Estimated by a model fitted to DFT

According to surrogate r2SCAN+rVV10, the B32 LiGa(110)/tetragonal CdZnTe$_{2}$(100) [zincblende (110)] interface (remark: this method failed a lab check: work of separation) has an interfacial work of separation of 1.1 J m⁻². According to surrogate r2SCAN+rVV10, Ti(0001) on CeO2(110) (fluorite structure) (remark: this method failed a lab check: a work of adhesion's change between two substrates) has an interfacial work of separation of 3.7 J m⁻². According to surrogate r2SCAN+rVV10, the B2 SmRh(111)/rhombohedral SnSb$_{2}$Te$_{4}$(0001) interface (remark: this method failed a lab check: work of separation) has an interfacial work of separation of 2.1 J m⁻². At the surrogate r2SCAN+rVV10 level, the cubic ErSb(100)/hexagonal Ti(10$\bar{1}$0) interface shows an interfacial work of separation of 2.5 J m⁻². At the surrogate r2SCAN+rVV10 level, C2221 BaNb2O6(010) on R-3c NaNO3(10-14) shows an interfacial work of separation of 0.5 J m⁻². According to surrogate r2SCAN+rVV10, P63/mmc Mo2GaC(10-12) on I4/mcm V5Si3(100) has an interfacial work of separation of 4.2 J m⁻². At the surrogate r2SCAN+rVV10 level, P6/mmm ZrB2(11-20) on P21/c La2Si2O7(001) (remark: this method failed a lab check: work of separation) shows an interfacial work of separation of 1.6 J m⁻². According to surrogate r2SCAN+rVV10, Au(001) on a Ta-terminated Ta$_{2}$N(0001) substrate (remark: this method has passed no lab check, and failed one on pairs that react) has an interfacial work of separation of 4.5 J m⁻². According to surrogate r2SCAN+rVV10, P4/nmm PaAs2(001) on P42/mnm TaO2(100) has an interfacial work of separation of 1.6 J m⁻². At the surrogate r2SCAN+rVV10 level, the orthorhombic V$_{2}$MoO$_{8}$(010)/orthorhombic Sr$_{2}$PdO$_{3}$(001) interface shows an interfacial work of separation of 2 J m⁻². At the surrogate r2SCAN+rVV10 level, Ir(111) on a RuSi(110) substrate (remark: this method has passed no lab check, and failed one on pairs that react) shows an interfacial work of separation of 4.5 J m⁻². At the surrogate r2SCAN+rVV10 level, Zr(0001) on CaMoO4(112) (scheelite structure) (remark: this method failed a lab check: a work of adhesion's change between two substrates) shows an interfacial work of separation of 2.7 J m⁻².